Within ML-r2SCAN, amorphous Mo51La49 oxynitride with 40% N (remark: a learned potential made the glass) is found to have a static dielectric constant of 22.4.
Within ML-r²SCAN+rVV10 with HSE06 band edges, the pyrochlore La2Zr2O7(110)/monoclinic V2O5(001) interface is found to have a valence offset (film less substrate) of 1.75 eV.